Estimated by a model fitted to DFT

According to ML-estimated r2SCAN+rVV10, D8m W₅Si₃(100) on a cubic Mo₃Ga(100) substrate has a W_sep of 4.14 J/m².

According to ML-estimated r2SCAN+rVV10, α-Li₂O(111) on a tetragonal Na₂HgO₂(110) substrate has a W_sep of 0.45 J/m².

At the ML-estimated r2SCAN+rVV10 level, cubic ScPdSb(100) on a cubic PbSe(100) substrate shows a W_sep of 1.42 J/m².

According to ML-estimated r2SCAN+rVV10, hexagonal Cd(101̄0) on an α-W(100) substrate has a W_sep of 3.02 J/m².

At the ML-estimated r2SCAN+rVV10 level, Pd(001) in contact with C(110) (diamond type) (remark: this method failed its lab check) shows a W_sep of 4 J/m².

At the ML-estimated r2SCAN+rVV10 level, fcc Cu(110) on a tetragonal YSi₂(001) substrate shows a W_sep of 2.91 J/m².

At the ML-estimated r2SCAN+rVV10 level, cubic Ir(100) on a bcc Cs(100) substrate shows a W_sep of 1.71 J/m².

At the ML-estimated r2SCAN+rVV10 level, Fm-3m Ir(111) on P63/mmc GaSe(0001) (remark: this method failed a lab check: work of separation) shows a W_sep of 0.98 J/m².